Estimated by a model fitted to DFT

At the estimated r²SCAN+rVV10 level, the I41/amd Mo2N(001)/I4/mmm Pt2Si(100) interface shows a W_sep of 2.89 J/m^2.
According to estimated r²SCAN+rVV10, the P-3m1 Ag2F(01-11)/Pnnm RuSb2(010) interface (remark: this method failed a lab check: work of separation) has a W_sep of 1.23 J/m^2.
According to estimated r²SCAN+rVV10, the Fm-3m Th(100)/P63/mmc Ti2AlN(0001) interface has a W_sep of 3.04 J/m^2.
According to estimated r²SCAN+rVV10, the Fdd2 PtF4(110)/P63/mmc Al5C3N(0001) interface has a W_sep of 1.73 J/m^2.